1. NiFe2GaLa3Ge (space group P2_1/m): ML-r²SCAN reflectance (650 nm) 52.3 %
2. La2Au3Al4Sn (space group I4): ML-r²SCAN reflectance (650 nm) 53.2 %
3. NMg2Ga2 (space group P4/nmm): ML-r²SCAN reflectance (650 nm) 57.6 %
4. CoLa2Sb3 (space group Pnma): ML-r2SCAN+rVV10 reflectance (650 nm) 45.6 %
5. Ag24Al20Na5F16 (space group I4/m): ML-r²SCAN reflectance (650 nm) 52.2 %
6. TiVGa2 (space group P4/mmm): ML-r²SCAN reflectance (650 nm) 51.8 %
7. ZnRh3Nb2Ge4 (space group P-4m2): ML-r²SCAN reflectance (650 nm) 52.3 %
8. Tb4Zn3Si (space group Pmm2): ML-r²SCAN reflectance (650 nm) 51.4 %
9. SrAg2Bi2 (space group I4/mmm): ML-r²SCAN reflectance (650 nm) 46.4 %
10. Al4Zn3CoHf2 (space group P-4m2): ML-r²SCAN reflectance (650 nm) 54.6 %
11. Zn2Ta3 (space group P4/mbm): ML-r²SCAN reflectance (650 nm) 50.7 %
12. BiPdFeSc (space group F-43m): ML-r²SCAN reflectance (650 nm) 50.7 %
13. Sn2AlSr2 (space group Ibam): ML-r²SCAN reflectance (650 nm) 39.2 %
14. InCuLaY (space group F-43m): ML-r²SCAN reflectance (650 nm) 51.1 %
15. SnInScBaGe (space group Imm2): ML-r²SCAN reflectance (650 nm) 49.4 %
16. Zn8CuPd3 (space group C2/m): ML-r²SCAN reflectance (650 nm) 73.6 %
17. AgPdW3 (space group Cmcm): ML-r²SCAN reflectance (650 nm) 59.1 %
18. HfSb2Co (space group Pmmn): ML-r²SCAN reflectance (650 nm) 51.6 %
19. Mg3La (space group P6_3/mmc): ML-r²SCAN reflectance (650 nm) 64.2 %
20. Mg4AlGa7Au6 (space group C2/c): ML-r²SCAN reflectance (650 nm) 69.0 %
21. GaInEu2N (space group P2_1/m): ML-r2SCAN+rVV10 reflectance (650 nm) 40.1 %
22. Mn2NbZr3 (space group P4/mmm): ML-r²SCAN reflectance (650 nm) 59.3 %
23. AuMnTa (space group P2_1/m): ML-r²SCAN reflectance (650 nm) 56.0 %
24. Pd9Y2Zr (space group R-3m): ML-r²SCAN reflectance (650 nm) 57.2 %